These calculated values have been blurred a little, so none is exact

formula, space group, system, functional, remark, result
wurtzite gallium nitride, -, complex of a N vacancy defect and P substituting for N, approximate HSE06, -, (0/+) CTL above the VBM 2.79 eV
rock-salt magnesium oxide, -, complex of an O vacancy defect and a Mg vacancy defect, approximate HSE06, -, (0/+) CTL above the VBM 0.63 eV
alpha-alumina, "R-3c, #167", complex of Hf substituting for Al and Cl substituting for O, approximate HSE06, Cl_O–Hf_Al(0) has rearranged away from the named sites; the host may rearrange around Cl_O–Hf_Al(0); the host may rearrange around Cl_O–Hf_Al(-2), (2−/0) CTL above the VBM 7.54 eV
beta-silicon nitride, "P6_3/m, #176", complex of a N vacancy defect and P substituting for Si, approximate HSE06, P_Si–v_N can rearrange into a lower defect, (0/2+) CTL above the VBM 2.18 eV
monoclinic HfO2, P21/c, interstitial F, approximate HSE06, the host may rearrange around F_i(0); F_i can rearrange into a lower defect, (−/0) CTL above the VBM 1.07 eV
IGZO, "P2/m, #10", "complex of N substituting for O and Mg substituting for Zn, chemically ordered alloy", approximate HSE06, -, (−/0) CTL above the VBM 2.05 eV
monoclinic ZrO2, P21/c, Mg on Zr's site next to Ti on Zr's site, approximate HSE06, the host may rearrange around Mg_Zr–Ti_Zr(+1), (0/+) CTL above the VBM -0.16 eV
wurtzite AlN, P63mc, O on N's site next to a vacancy of N, approximate HSE06, -, (2−/−) CTL above the VBM 5.67 eV
zinc-blende gallium arsenide, "F-43m, #216", complex of S substituting for As and Cu substituting for Ga, approximate HSE06, -, (−/0) CTL above the VBM 0.44 eV